# Machine-learning estimates for possibly hypothetical materials (not first-principles results)

Q: What does ML-r2SCAN meta-GGA give for trigonal Sm$_{10}$Sn$_{15}$Bi$_9$N$_6$ (P31m, no. 157)?
A: The E$_f$ is -0.69 eV per atom.

Q: What does ML-r2SCAN+U give for monoclinic BiFeGe$_2$O$_7$ (P2$_1$/c, no. 14)?
A: The modulus of rigidity (G) is 50 GPa.

Q: What does ML-r2SCAN+rVV10 give for an isolated Fe impurity in rhombohedral Bi (bismuth) (R$\bar{3}$m, no. 166)?
A: The enthalpy of solution from the pure element is 2.13 eV.

Task: estimate the ML-r2SCAN+rVV10 with HSE06 band edges result for the interface between Zn (0001) and cuprite-type Cu$_2$O (111).
Answer: barrier height Φ$_{Bn}$ 0.98 eV

Task: estimate the ML-r2SCAN meta-GGA result for tetragonal Y$_2$Cu$_3$AgGe$_4$ (P$\bar{4}$m2, no. 115).
Answer: bulk modulus B$_0$ 105 GPa

Task: estimate the ML-r2SCAN+rVV10 result for the 1L GaTe/Rh (110) interface.
Answer: work of adhesion W$_{adh}$ for rigid separation 1.67 J/m2

Task: estimate the ML-r2SCAN meta-GGA result for tetragonal TaVCo$_2$ (P4/mmm, no. 123).
Answer: estimated bandgap energy 0.00 eV

Task: estimate the ML-HSE06 hybrid DFT result for the V$_{Mo}$ defect in triclinic Li$_2$Mo$_3$S$_4$ (P$\bar{1}$, no. 2) (remark: further charges may be stable).
Answer: charge-state transition level (0/−1) referenced to the VBM 0.87 eV

Q: What does an ML model of the study of adsorption in HSE06 (starting from r2SCAN's structures) give for the (11$\bar{2}$0) facet of rhombohedral SrTiO$_3$ (strontium titanate) (R3m, no. 160)?
A: The HSE06 adsorption energy of OH is 1.06 eV.

Q: What does ML-r2SCAN meta-GGA give for tetragonal V$_5$RhGa$_2$ (P$\bar{4}$m2, no. 115)?
A: The bulk modulus B$_0$ is 191 GPa.

Task: estimate the ML-r2SCAN+rVV10 with HSE06 band edges result for the Te (10$\bar{1}$0)/Ba$_3$TiS$_5$ (001) heterojunction, coincidence cell 2.
Answer: valence band step from the substrate to the film 0.74 eV

Q: What does ML-r2SCAN meta-GGA give for Ta–Mg–O glass (20.2 at.% Ta, 14.6 at.% Mg and 65.2 at.% O) (remark: a learned potential made the glass)?
A: The estimated bandgap energy with band tails included is 3.82 eV.

Task: estimate the ML-r2SCAN+rVV10 with HSE06 band edges result for Pm-3m ZrRh3(100) on F-43m GaN(110) (remark: this method failed a lab check).
Answer: barrier height Φ$_{Bn}$ 1.09 eV

Q: What does ML-r2SCAN+rVV10 give for C2H2BrN3 (Pbca)?
A: The E$_f$ is 0.08 eV per atom.

Task: estimate the ML-r2SCAN+U result for TaNiLaSrO6 (F-43m) (remark: without LO-TO splitting).
Answer: top zone-centre optical mode 843 1/cm

Task: estimate the ML-r2SCAN meta-GGA result for V and Co on each other's sites in VFe4Co (P-42m) (charge: 0).
Answer: close anti-site pair energy -0.06 eV

Task: estimate the ML-r2SCAN+rVV10 with HSE06 band edges result for the Si$_{i}$ defect in monoclinic Sr$_2$TiSiO$_6$ (P2$_1$/m, no. 11) (remark: further charges may be stable).
Answer: charge-state transition level (0/−1) referenced to the VBM 3.87 eV

Q: What does ML-r2SCAN+rVV10 with HSE06 band edges give for InGaP$_2$ (112) [zincblende (110)] contacted by Au (111) (remark: this method failed a lab check)?
A: The barrier height Φ$_{Bn}$ is 0.99 eV.

Q: What does ML-r2SCAN meta-GGA give for MoAl5 on InAlP2(110)?
A: The interface energy per unit area is 1.08 J/m2.

Q: What does ML-r2SCAN+U give for tetragonal Na$_2$CeCoO$_4$ (I$\bar{4}$2m, no. 121)?
A: The E$_f$ is -2.26 eV per atom.

Task: estimate the ML-r2SCAN meta-GGA result for tetragonal Ru$_2$ZnGa (P4/mmm, no. 123).
Answer: plasma energy ħω_p 6.47 eV

Task: estimate the ML-r2SCAN meta-GGA result for the (101) surface of SiO2 (P43212).
Answer: surface energy 1.70 J/m2

Task: estimate the ML-r2SCAN meta-GGA result for the (100) facet of orthorhombic La$_2$HfSe$_5$ (Pnma, no. 62) (from the bulk band edges).
Answer: VBM depth below vacuum 4.85 eV

Task: estimate the ML-HSE06+SOC result for InAs0.6875P0.3125/In0.375Al0.5625Ga0.0625As0.125P0.875 on GaAs(001) (remark: this method failed a lab check).
Answer: valence band step from the second layer to the first layer 0.85 eV